Calculated results with some random noise added

When interstitial N next to interstitial N in alpha-GaN is calculated with approximate HSE06, the complex binding energy for total charge 0 is 1.99 eV.

When one O atom in an interstitial position immediately neighbouring substitutional As on the Si site in 4H-SiC is calculated with approximate HSE06, the stabilization energy of the pair in As_Si(+1) + O_i(0) → As_Si–O_i(+1) is -0.07 eV.

When the nearest-neighbour configuration of a single Na interstitial and Au occupying one Si site in Si-I is calculated with approximate HSE06, the binding energy (positive if they attract) (between neutral defects) is 0.63 eV.

We ran approximate HSE06 on Be on Ga's site next to a vacancy of Ga in zinc-blende GaSb (space group F-43m) (remark: Be_Ga–v_Ga(-1) may not be converged) and found that its binding energy for all-neutral constituents is -0.07 eV.

We ran approximate HSE06 on a complex of C on the Al sublattice and a single Hf atom replacing Al at nearest-neighbour separation in α-Al2O3 (remark: C_Al–Hf_Al(-3) has rearranged away from the named sites; the host may rearrange around C_Al–Hf_Al(-3); the host may rearrange around C_Al(-3)) and found that its reaction energy gain for C_Al(-3) + Hf_Al(0) → C_Al–Hf_Al(-3) is 3.45 eV.

When In at a site normally held by Ga next to a single In atom replacing Ga in monoclinic Ga2O3 is calculated with approximate HSE06, the binding energy (positive if they attract) (between neutral defects) is 0.27 eV.

We ran approximate HSE06 on Al on Si's site next to Zr on Si's site in alpha-quartz SiO2 (space group P3221) and found that its fixed-charge binding energy (q = -1) is -0.23 eV.

We ran approximate HSE06 on F on O's site next to Y on Zr's site in baddeleyite (ZrO2) and found that its neutral binding energy is 4.29 eV.